Machine-learning estimates for possibly hypothetical materials.

Cr solute in Ag at 600 K; ML-DFT-r2SCAN; grain-boundary segregation free energy ΔG_seg -0.04 eV
Si solute in Pd at 600 K; ML-DFT-r2SCAN; grain-boundary segregation free energy ΔG_seg -0.94 eV
Zr solute in Mo at 600 K; ML-DFT-r2SCAN; grain-boundary segregation free energy ΔG_seg -0.62 eV
S in Ru at 550 K; ML-DFT-r2SCAN; grain-boundary segregation free energy ΔG_seg -1.68 eV
Ti solute in Cu at 400 K; ML-DFT-r2SCAN; grain-boundary segregation free energy ΔG_seg -0.48 eV
In solute in Ta at 600 K; ML-DFT-r2SCAN; grain-boundary segregation free energy ΔG_seg -0.36 eV
V solute in Ta at 600 K; ML-DFT-r2SCAN; grain-boundary segregation free energy ΔG_seg -0.36 eV
H solute in Pt at 650 K; ML-DFT-r2SCAN; grain-boundary segregation free energy ΔG_seg -0.13 eV
Ca solute in Al at 800 K; ML-DFT-r2SCAN; grain-boundary segregation free energy ΔG_seg -1.06 eV
Bi solute in Ti at 600 K; ML-DFT-r2SCAN; grain-boundary segregation free energy ΔG_seg -0.38 eV
Ba solute in Ag at 600 K; ML-DFT-r2SCAN; grain-boundary segregation free energy ΔG_seg -1.36 eV
Ge in Cu at 550 K; ML-DFT-r2SCAN; grain-boundary segregation free energy ΔG_seg -0.39 eV
Sc solute in Cu at 450 K; ML-DFT-r2SCAN; grain-boundary segregation free energy ΔG_seg -0.86 eV
Rh in Co at 850 K; ML-DFT-r2SCAN; grain-boundary segregation free energy ΔG_seg -0.22 eV
Pd solute in Ru at 800 K; ML-DFT-r2SCAN; grain-boundary segregation free energy ΔG_seg -0.38 eV
La solute in Ta at 850 K; ML-DFT-r2SCAN; grain-boundary segregation free energy ΔG_seg -1.31 eV
Sr solute in Pt at 750 K; ML-DFT-r2SCAN; grain-boundary segregation free energy ΔG_seg -1.47 eV
Te solute in Ni at 750 K; ML-DFT-r2SCAN; grain-boundary segregation free energy ΔG_seg -0.92 eV
Na solute in Ta at 450 K; ML-DFT-r2SCAN; grain-boundary segregation free energy ΔG_seg -1.04 eV
Ti solute in Ta at 600 K; ML-DFT-r2SCAN; grain-boundary segregation free energy ΔG_seg -0.41 eV
Y solute in Cu at 850 K; ML-DFT-r2SCAN; grain-boundary segregation free energy ΔG_seg -1.40 eV
Mo solute in Ir at 750 K; ML-DFT-r2SCAN; grain-boundary segregation free energy ΔG_seg -0.15 eV
Sb in Ti at 600 K; ML-DFT-r2SCAN; grain-boundary segregation free energy ΔG_seg -0.31 eV
Ba solute in Ti at 550 K; ML-DFT-r2SCAN; grain-boundary segregation free energy ΔG_seg -0.62 eV